Estimates, from a fitted model

# ML-estimated Debye temperature θ_D [K]; ML-estimated thermal conductivity λ [W/(m K)]; ML-estimated melting point T_m [K]; ML-estimated atomic volume [Å³]
Er5CrGe3: 275 1.57 1870 23
Ta0.94V0.06: 254 37.2 2949 17.8
OsTaO: 370 16.6 2404 12.6
Ta3Eu7: 145 3.04 1180 34
CeGa6Ru4: 343 5.9 1557 15.7
MgEu2As2: 250 1.62 1633 27
Ir0.551I0.029Rh0.36Se2: 236 3.19 1416 19.2
Pt6ErGe4: 230 6.8 1537 16.6
Mg3Bi1.98Te0.02: 172 1.24 1046 28
Pr0.833Gd0.147Sb0.81Te1.21: 213 6.0 1669 30
Cu4PtLu: 272 33.2 1478 14.3
I4/mmm Ca2InAs2: 267 1.71 1492 26
GeLiY: 393 3.05 1658 20
Fd-3m V0.03Y0.97ScPd4: 277 20.7 1651 17.3
Ba0.7Sr0.3Pb3: 129 10.5 993 33
KPrCdP2: 272 2.33 1355 26